A machine-learned model estimated all of the following values to approximate the stated functional; they are not calculations or measurements. Some random noise has been added.

For the binding energy of the complex for neutral defects (positive if bound) of the complex formed by H substituting for Ge and Hf substituting for Ge in zinc-blende Si₀.₅Ge₀.₅ (ordered alloy), estimated HSE06 yields 2.2 eV.
The estimated HSE06 number for the sequential binding energy (energy with which the preformed neutral cluster holds one further neutral interstitial) of an interstitial Ag atom held at the C4V complex in germanium is 3.5 eV.
Estimated HSE06 predicts the interstitial trapping energy (energy before capture minus energy after, neutral charge states throughout) for a single W interstitial added to a vacancy with four Ga on neighbouring lattice sites in diamond cubic Si (Fd-3m) to be 2.35 eV.
Estimated HSE06 predicts the pairing energy (neutral defects, positive = bound) for Pd<sub>i</sub>-V<sub>O</sub> in anatase TiO<sub>2</sub> (I4<sub>1</sub>/amd) to be 1.6 eV.
Method: estimated HSE06; property: binding energy for neutral pair from neutral constituents (positive if bound); structure: a Se–Zn defect pair (Se_O–Zn_i) in θ-aluminum(III) oxide (C2/m); value: about -0.62 eV.
[estimated HSE06] The association energy (neutral pair from neutral constituents, positive means attraction) for a Hf–C defect pair (Hf_{i}–C_{O}) in tetragonal strontium titanium oxide (I4/mcm) is about 3.7 eV.
